A fitted model's guesses for known or invented materials (not calculations):

[ML-HSE06 + SOC] AlGaAs (Al fraction 0.625)/Al0.9375Ga0.0625As0.6875P0.3125 heterojunction, coherently strained to (001)-oriented GaAs (remark: this method failed a lab check): electron barrier from Al0.625Ga0.375As into Al0.9375Ga0.0625As0.6875P0.3125 = -0.3 eV
[ML-HSE06 + SOC] In0.5Ga0.5P/GaAs0.3125P0.6875 on GaAs(001) (remark: this method failed a lab check): electron barrier from In0.5Ga0.5P into GaAs0.3125P0.6875 = 0.0 eV
[ML-HSE06 + SOC] AlAsSb (Sb fraction 0.9375)/AlAsSb (Sb fraction 0.75) heterojunction, coherently strained to (001)-oriented Al0.8125Ga0.1875Sb (remark: this method failed a lab check): electron barrier from AlAs0.0625Sb0.9375 into AlAs0.25Sb0.75 = -0.2 eV
[ML-HSE06 + SOC] InAlP (In fraction 0.875)/InN heterojunction, coherently strained to (110)-oriented InP (remark: this method failed a lab check): electron barrier from In0.875Al0.125P into InN = -0.7 eV
[ML-HSE06 + SOC] GaSb/InAlP (In fraction 0.8125) heterojunction, coherently strained to (001)-oriented In0.4375Al0.5625As0.375P0.625 (remark: this method failed a lab check): electron barrier from GaSb into In0.8125Al0.1875P = -0.1 eV
[ML-HSE06 + SOC] InGaAs (In fraction 0.75)/Si heterojunction, coherently strained to (001)-oriented GaAs (remark: this method failed a lab check): electron barrier from In0.75Ga0.25As into Si = 0.0 eV
[ML-HSE06 + SOC] InAs/In0.125Ga0.875As on GaAs(001) (remark: this method failed a lab check): electron barrier from InAs into In0.125Ga0.875As = 0.5 eV
[ML-HSE06 + SOC] In0.4375Ga0.5625As0.3125P0.6875/GaAs on In0.125Ga0.875As(001) (remark: this method failed a lab check): electron barrier from In0.4375Ga0.5625As0.3125P0.6875 into GaAs = -0.1 eV